| crystal | space group | method | εs |
|---|---|---|---|
| Pb3AlZn3LaO12 | R-3 | ML-HSE06 | 23.5 |
| PtTlNaO4 | Imma | ML-r²SCAN | 10.2 |
| BaAu2S4O16 | P-1 | ML-r²SCAN | 6.00 |
| BeSrTe2 | Pmc21 | ML-r2SCAN and r2SCAN+rVV10 | 11.3 |
| Cs2In2B2P4O18H2 | P-1 | ML-r²SCAN | 6.35 |
| Tl8Cs4Si3Te12 | P-43m | ML-r²SCAN | 17.6 |
| SnAg6Cd3Hf2Te12 | P1 | ML-r2SCAN and r2SCAN+rVV10 | 11.3 |
| GaSeF | P42/mmc | ML-r²SCAN | 13.4 |